Approximate values from a learned model for real and hypothetical materials (not first-principles results):

With ML-r2SCAN+rVV10, we obtain for monoclinic C6H5Cl2NaO4S (space group P2_1/c, no. 14) a mh of 9 m0.